Within ML-r2SCAN+U, C3 N1 O16 Ta4 [I4₁md] (at 300 K) is found to have a lattice thermal conductivity (kL) of 3.41 W/m·K. Ag1 Ge1 Sc1 [F4̄3m] (at 300 K) was studied in ML-DFT (r2SCAN), where its lattice thermal conductivity (kL) equals 8.3 W/m·K. Ag2 In4 S9 Si1 Zn1 [P2₁/c] (at 300 K) was studied in ML-DFT (r2SCAN), where its lattice thermal conductivity (kL) equals 0.68 W/m·K. Within ML-DFT (r2SCAN), InAg2PbF7 [P2/m] (at 300 K) is found to have a lattice thermal conductivity (kL) of 0.89 W/m·K. Within ML-DFT (r2SCAN), Co1 In1 La3 S7 [P6₃] (at 300 K) is found to have a lattice thermal conductivity (kL) of 1.07 W/m·K. Within ML-r2SCAN+rVV10, Ba2 Pt2 S5 Th1 [C2/m] (at 300 K) is found to have a lattice thermal conductivity (kL) of 1.71 W/m·K. Within ML-r2SCAN+rVV10, At2 Ca1 [P3̄m1] (at 300 K) is found to have a lattice thermal conductivity (kL) of 1.76 W/m·K. Within ML-DFT (r2SCAN), SrC₂O₄·H₂O [P1̄] (at 300 K) is found to have a lattice thermal conductivity (kL) of 2.06 W/m·K. B3 Nb1 O12 Sb2 [C2/c] (at 300 K) was studied in ML-DFT (r2SCAN), where its lattice thermal conductivity (kL) equals 13.0 W/m·K. Within ML-DFT (r2SCAN), O3 S1 Sr1 [R3m] (at 300 K) is found to have a lattice thermal conductivity (kL) of 2.10 W/m·K. Fe1 Ga1 O4 Sr1 [Imma] (at 300 K) was studied in ML-r2SCAN+U, where its lattice thermal conductivity (kL) equals 4.7 W/m·K. Al1 O5 Sr2 V1 [Ima2] (at 300 K) was studied in ML-r2SCAN+U, where its lattice thermal conductivity (kL) equals 4.8 W/m·K. Within ML-DFT (r2SCAN), Mg3 O24 P4 V2 Zn6 [Pbcm] (at 300 K) is found to have a lattice thermal conductivity (kL) of 2.08 W/m·K. Cd6 Mg1 Sn1 Te8 [C2/c] (at 300 K) was studied in ML-r2SCAN+rVV10, where its lattice thermal conductivity (kL) equals 1.01 W/m·K. Within ML-r2SCAN+U, Ni1 O18 V11 [P1] (at 300 K) is found to have a lattice thermal conductivity (kL) of 11.3 W/m·K. As1 Cr1 O6 Pb1 [P4₂nm] (at 300 K) was studied in ML-r2SCAN+U, where its lattice thermal conductivity (kL) equals 12.7 W/m·K. Ba2 Ga1 In1 O5 [Imma] (at 300 K) was studied in ML-DFT (r2SCAN), where its lattice thermal conductivity (kL) equals 1.94 W/m·K. Within ML-r2SCAN+rVV10, Ga4 Li3 Na1 S4 Te4 [Cc] (at 300 K) is found to have a lattice thermal conductivity (kL) of 2.37 W/m·K. Within ML-DFT (r2SCAN), BaHf3H6C7O21 [I-4] (at 300 K) is found to have a lattice thermal conductivity (kL) of 1.36 W/m·K. Within ML-r2SCAN+U, FeCeO4 [C2/m] (at 300 K) is found to have a lattice thermal conductivity (kL) of 7.2 W/m·K. Within ML-r2SCAN+U, Co1 Na1 Ni2 O4 [P2/m] (at 300 K) is found to have a lattice thermal conductivity (kL) of 24.3 W/m·K. NaHoF4 [P-1] (at 300 K) was studied in ML-DFT (r2SCAN), where its lattice thermal conductivity (kL) equals 2.19 W/m·K. Within ML-r2SCAN+U, Mo1 O6 W1 Zn1 [Pm] (at 300 K) is found to have a lattice thermal conductivity (kL) of 4.2 W/m·K. Fr2 S4 Si1 [C2/m] (at 300 K) was studied in ML-r2SCAN+rVV10, where its lattice thermal conductivity (kL) equals 0.73 W/m·K. Within ML-DFT (r2SCAN), BaAc2PdO5 [P4/mbm] (at 300 K) is found to have a lattice thermal conductivity (kL) of 2.20 W/m·K. Ba2GaTaO6 [C2/m] (at 300 K) was studied in ML-DFT (r2SCAN), where its lattice thermal conductivity (kL) equals 5.2 W/m·K. Ca4 O12 Sb2 Sc1 Y1 [R3] (at 300 K) was studied in ML-r2SCAN+U, where its lattice thermal conductivity (kL) equals 4.0 W/m·K. Cs4CaZn3F12 [R-3m] (at 300 K) was studied in ML-DFT (r2SCAN), where its lattice thermal conductivity (kL) equals 1.36 W/m·K. Cu1 Nd2 O6 Sr2 [P2₁/c] (at 300 K) was studied in ML-DFT (r2SCAN), where its lattice thermal conductivity (kL) equals 2.81 W/m·K. Hg1 O1 Rb1 [C2/m] (at 300 K) was studied in ML-r2SCAN+rVV10, where its lattice thermal conductivity (kL) equals 1.70 W/m·K. Ca3TlAgO6 [C2/c] (at 300 K) was studied in ML-DFT (r2SCAN), where its lattice thermal conductivity (kL) equals 2.95 W/m·K. Within ML-DFT (r2SCAN), Al1 Ba2 O6 Ta1 [Fm3̄m] (at 300 K) is found to have a lattice thermal conductivity (kL) of 9.7 W/m·K.